{"formula": "Fe3Pt on amorphous HfO2", "xc": "ML-DFT-r2SCAN", "remark": "a learned potential made the glass", "unrelaxed interfacial separation energy per unit area [J m⁻²]": 2.02}
{"formula": "amorphous SiO₂ covered by V₃Sc", "xc": "ML-DFT-r2SCAN", "remark": "a learned potential made the glass", "unrelaxed interfacial separation energy per unit area [J m⁻²]": 3.10}
{"formula": "ZrZn on amorphous ZrO2", "xc": "ML-DFT-r2SCAN", "remark": "a learned potential made the glass", "unrelaxed interfacial separation energy per unit area [J m⁻²]": 3.18}
{"formula": "amorphous HfSiO₄ covered by BaSb₃", "xc": "ML-DFT-r2SCAN", "remark": "a learned potential made the glass", "unrelaxed interfacial separation energy per unit area [J m⁻²]": 0.99}
{"formula": "amorphous HfO₂ covered by Nb₃La, with 2 O/nm² at the interface", "xc": "ML-DFT-r2SCAN", "remark": "a learned potential made the glass", "unrelaxed interfacial separation energy per unit area [J m⁻²]": 3.08}
{"formula": "amorphous ZrO₂ covered by crystalline NiW", "xc": "ML-DFT-r2SCAN", "remark": "a learned potential made the glass", "unrelaxed interfacial separation energy per unit area [J m⁻²]": 3.09}
{"formula": "amorphous HfO₂ covered by AlLa", "xc": "ML-DFT-r2SCAN", "remark": "a learned potential made the glass", "unrelaxed interfacial separation energy per unit area [J m⁻²]": 2.69}
{"formula": "amorphous ZrO₂ covered by Pt₃In, with 7 O/nm² at the interface", "xc": "ML-DFT-r2SCAN", "remark": "a learned potential made the glass", "unrelaxed interfacial separation energy per unit area [J m⁻²]": 2.75}
{"formula": "amorphous Al₂O₃ covered by Y₃Ru", "xc": "ML-DFT-r2SCAN", "remark": "a learned potential made the glass", "unrelaxed interfacial separation energy per unit area [J m⁻²]": 3.28}
{"formula": "amorphous ZrO₂ covered by crystalline BiCdN₂, with 4.5 O/nm² at the interface", "xc": "ML-DFT-r2SCAN", "remark": "a learned potential made the glass", "unrelaxed interfacial separation energy per unit area [J m⁻²]": 2.70}
{"formula": "amorphous HfSiO₄ covered by PbTi", "xc": "ML-DFT-r2SCAN", "remark": "a learned potential made the glass", "unrelaxed interfacial separation energy per unit area [J m⁻²]": 0.46}
{"formula": "amorphous HfO₂ covered by crystalline WZrC₂", "xc": "ML-DFT-r2SCAN", "remark": "a learned potential made the glass", "unrelaxed interfacial separation energy per unit area [J m⁻²]": 1.85}
{"formula": "amorphous ZrO₂ covered by crystalline Os", "xc": "ML-DFT-r2SCAN", "remark": "a learned potential made the glass", "unrelaxed interfacial separation energy per unit area [J m⁻²]": 1.74}
{"formula": "crystalline MoScN2 on amorphous ZrO2", "xc": "ML-DFT-r2SCAN", "remark": "a learned potential made the glass", "unrelaxed interfacial separation energy per unit area [J m⁻²]": 2.20}
{"formula": "amorphous Al₂O₃ covered by largely disordered Lu₃W, with 2 O/nm² at the interface", "xc": "ML-DFT-r2SCAN", "remark": "a learned potential made the glass", "unrelaxed interfacial separation energy per unit area [J m⁻²]": 4.39}
{"formula": "amorphous Al₂O₃ covered by crystalline IrW, with 2 O/nm² at the interface", "xc": "ML-DFT-r2SCAN", "remark": "a learned potential made the glass", "unrelaxed interfacial separation energy per unit area [J m⁻²]": 2.23}